Rough figures, taken from calculations and perturbed at random

formula & system & theory & remark & binding energy (positive if they attract) (between neutral defects) [eV] \\
\hline
wurtzite gallium(III) nitride & vacant N site neighboring C replacing Ga (Va_N–C_Ga) & approximate HSE06 & C_Ga–v_N can rearrange into a lower defect & 1.82 \\